Estimates for ideal, clean interfaces

We ran ML-predicted r²SCAN+rVV10 on monoclinic SrAl4O7(100) on orthorhombic PdF4(010) and found that its work of separation is 1.68 J m⁻².
We ran ML-predicted r²SCAN+rVV10 on tetragonal TiGa3(001) on orthorhombic CoAsS(010) (remark: this method failed a lab check: work of separation) and found that its work of separation is 2.44 J m⁻².